Properties predicted by machine learning for materials that may not exist (not calculations)

Ga4GeSb2S (I-42m), at 300 K; ML-r2SCAN+rVV10; lattice contribution to thermal conductivity in the isotopically pure limit: 8.9 W m⁻¹ K⁻¹
YNi2SbO6 (R3); ML-r2SCAN+U; formation energy: -2.10 eV atom⁻¹